* Sc2In4SiNi9Sb4 in P-1: ML-r2SCAN+rVV10 compression modulus 118 GPa
* In<sub>2</sub>PbS<sub>4</sub> in Cmcm, #63: ML-r2SCAN meta-GGA optical dielectric constant calculated with r2SCAN 9.3
* Y<sub>4</sub>Lu<sub>6</sub>Te<sub>15</sub> in C2/m, #12: ML-r2SCAN meta-GGA optical dielectric constant calculated with r2SCAN 7.92
* BeHfN2 in Pna21: ML-HSE06 hybrid DFT static dielectric constant ε<sub>0</sub> 13.8
* Ce2Co15Ga2 in R-3m, (21-31) surface: ML-r2SCAN meta-GGA surface energy σ 1.98 J/m²
* diniobium carbide (Nb<sub>2</sub>C) in Pbcn, #60, (221) slab: ML-r2SCAN meta-GGA vacuum work function 3.67 eV
* AlMn<sub>3</sub>LiO<sub>8</sub> in R-3m, #166, (0001) slab: ML-r2SCAN meta-GGA IP 6.23 eV
* glassy TaTeO<sub>x</sub> (Ta:Te = 71:29): ML-r2SCAN+rVV10 (remark: a learned potential made the glass) ΔE<sub>form</sub> -2.52 eV per atom
* Pm-3m TiIr<sub>3</sub>(100) on P4/nmm SnO(001): ML-r2SCAN+rVV10 with HSE06 band edges (remark: this method failed a lab check) electron injection barrier -0.02 eV
* Al<sub>2</sub>Cu<sub>2</sub>ScLa in P-3m1, #164: ML-r2SCAN meta-GGA intraband plasma frequency 3.65 eV
* Sr3SiO in Imma, H on O's site: ML-HSE06 hybrid DFT (remark: further charges may be stable) acceptor level (-1/0) above E<sub>v</sub> 0.41 eV
* LaSi on ZnS(110): ML-r2SCAN meta-GGA interfacial energy σ -1.48 J/m²
* LaScO3/YAlO3 on KTaO3(001): an ML model of a dielectric-dependent hybrid+SOC (remark: this method failed a lab check) valence band offset ΔE<sub>v</sub> (positive if lower in YAlO<sub>3</sub>) 0.13 eV
* RuGa2 in Fddd, Ge on Ga's site: ML-r2SCAN with HSE06 band edges (remark: further charges may be stable) donor level (0/+1) above E<sub>v</sub> 0.56 eV
* Y4Ta2C2Se in Cccm: ML-OFR2 estimated band gap 0.00 eV
* CrCaF<sub>6</sub> in C2/m, #12: ML-r2SCAN+U estimated band gap 1.04 eV
* PtNi<sub>4</sub>Nb in F-43m, #216, (100) slab: ML-r2SCAN meta-GGA vacuum work function 4.99 eV
* Ru<sub>3</sub>La<sub>2</sub>Ge in P-3m1, #164, La–Ru exchange defect, charge: 0: ML-r2SCAN meta-GGA formation energy of a close antisite pair 2.13 eV
* manganese telluride (MnTe) in P6<sub>3</sub>/mmc, #194, Mn–Te exchange defect, charge: 0: ML-r2SCAN+rVV10 formation energy of a close antisite pair 6.95 eV
* ScCo<sub>2</sub>/AlN(10-10) interface: ML-r2SCAN with HSE06 band edges (remark: this method failed a lab check) electron injection barrier 2.77 eV
* Ti(0001)/monolayer ZrNCl junction: ML-r2SCAN+rVV10 with HSE06 band edges (remark: this method failed a lab check) electron injection barrier -0.23 eV
* Bi(0001)/ZnF<sub>2</sub>(110) (rutile structure): ML-r2SCAN+rVV10 (remark: this method failed a lab check) interface separation energy 0.34 J/m²
* RhPt<sub>9</sub>Pd<sub>7</sub>Se<sub>11</sub>S<sub>6</sub> in P2<sub>1</sub>, #4: ML-r2SCAN meta-GGA rigidity modulus 38.7 GPa
* NiHf<sub>4</sub> in P4/nbm, #125: ML-r2SCAN meta-GGA rigidity modulus 41.5 GPa
* MoSc<sub>3</sub>N<sub>4</sub> in P-1, #2, (001) slab: ML-r2SCAN meta-GGA surface energy σ 1.45 J/m²
* BiSbS<sub>3</sub> in Pnma, #62: ML-r2SCAN meta-GGA ε<sub>∞</sub> 10.8
* Fe3Pt on 4H-SiC(0001): ML-r2SCAN with HSE06 band edges (remark: this method failed a lab check) electron injection barrier 1.53 eV
* ScPd/AlP(110) interface: ML-r2SCAN with HSE06 band edges (remark: this method failed a lab check) electron injection barrier 0.49 eV
* glassy Y-Si-O-N (cation ratio Y:Si = 57:43, N/(N+O) = 0.16): ML-r2SCAN meta-GGA (remark: a learned potential made the glass) energy of formation per atom -3.12 eV per atom
* Pt<sub>2</sub>SiS<sub>2</sub> in Pbcn, #60: ML-r2SCAN meta-GGA rigidity modulus 55 GPa
* NiCCa<sub>3</sub>·5H<sub>2</sub>O in P1, #1: ML-r2SCAN+rVV10 rigidity modulus 18.8 GPa
* ZrH/Ge(110) interface: ML-r2SCAN with HSE06 band edges (remark: this method failed a lab check) electron injection barrier 0.55 eV